// Fe₀.₉₉Sb₁.₀₁O₄: ML-estimated elastic constant C13 is 143 GPa